Machine-learning estimates for known or invented materials

| Crystal | Method | Density [g/cm³] |
|---|---|---|
| amorphous AlTaMgON (20.2 at.% Al, 15.8 at.% Ta, 1.5 at.% Mg, 45 at.% O and 17.5 at.% N) | an ML model of a learned potential | 5.60 |
| amorphous Te-Ge-Sb (13 at.% Ge and 4 at.% Sb, balance Te) | an ML model of a learned potential | 5.59 |
| amorphous Si76Mg20Ti4 oxynitride with 17% N | an ML model of a learned potential | 2.53 |
| amorphous Te-As-Si (19 at.% As and 6 at.% Si, balance Te) | an ML model of a learned potential | 5.40 |
| amorphous silicon lanthanum titanium oxide (La/(Si+La+Ti) = 0.24, Ti/(Si+La+Ti) = 0.11) | an ML model of a learned potential | 3.38 |
| amorphous SiTiON (28.8 at.% Si, 5.9 at.% Ti, 56.8 at.% O and 8.5 at.% N) | an ML model of a learned potential | 2.47 |
| amorphous yttrium lanthanum silicon oxide (La/(Y+La+Si) = 0.27, Si/(Y+La+Si) = 0.27) | an ML model of a learned potential | 4.90 |
| amorphous S-Se-Si-As (17 at.% Se, 15 at.% Si and 7 at.% As, balance S) | an ML model of a learned potential | 2.33 |
| amorphous SiScON (28.1 at.% Si, 9.9 at.% Sc, 44 at.% O and 18 at.% N) | an ML model of a learned potential | 2.83 |
| amorphous Te-Si-Ge (17 at.% Si and 5 at.% Ge, balance Te) | an ML model of a learned potential | 4.90 |
| amorphous La51Si28Y21 oxide | an ML model of a learned potential | 5.16 |
| amorphous Ga39Se38Te23 | an ML model of a learned potential | 4.76 |